| compound | space group | theory | enthalpy of formation [eV atom⁻¹] |
|---|---|---|---|
| Y2Ga8Hg | P4/mmm | ML-r²SCAN | -0.31 |
| ZnGa3Al2As6 | P-4m2 | ML-r²SCAN | -0.44 |